Surrogate-model predictions

Formula; Space group; Case; Functional; Remark; Result
θ-Al₂O₃; -; nearest-neighbor Sb_Al–As_O pair; surrogate hybrid DFT (HSE06); shallow levels aren't counted; charge-state transition level (2+/+) referenced to the VBM 1.59 eV
c-BN; -; nearest-neighbor Liᵢ–Liᵢ pair; estimated hybrid DFT (HSE06); shallow levels aren't counted; charge-state transition level (2+/0) referenced to the VBM 4.17 eV
wurtzite ZnO; P63mc; Sn on Zn's site next to interstitial Zn; ML-predicted hybrid DFT (HSE06); shallow levels aren't counted; charge-state transition level (4+/2+) referenced to the VBM 1.45 eV
hexagonal La2O3; P-3m1; Ga on O's site next to N on O's site; surrogate hybrid DFT (HSE06); shallow levels aren't counted; acceptor ionization energy (0/−) 3.57 eV